Crystal; Method; Remark; Result
Al0.8125Ga0.1875As/In0.25Al0.125Ga0.625As on GaAs(001); ML-HSE06 + SOC; this method failed a lab check; valence band discontinuity ΔE_v (positive if higher in Al0.8125Ga0.1875As) -0.50 eV
melt-quenched amorphous Nb0.64B0.19Si0.17O1.43N0.53; ML-r2SCAN+rVV10; a learned potential made the glass; formation energy relative to the pure elements -2.30 eV atom⁻¹